compound & space group & functional & static dielectric constant \\
\hline
Cd2ErNbO6 & Cmm2 & ML-r2SCAN+U and HSE06 & 30.2 \\
Si2Se3 & C2/m & ML-r2SCAN and r2SCAN+rVV10 & 6.49 \\
Y4Ga2O9 & P2_1/c & ML-r2SCAN and HSE06 & 13.5 \\
Na2P3H & P-1 & ML-DFT (r2SCAN) & 8.2 \\
CuAgP4 & P2_1/c & ML-HSEsol & 13.8 \\
HgCdSi2As3P & P1 & ML-r2SCANh & 14.4 \\
RbFeSnTeBr13 & C2/c & ML-r2SCAN+U+rVV10 and HSE06 & 7.7 \\
CaMo2O4 & I4_1/amd & ML-r2SCAN+U and HSE06 & 10.1 \\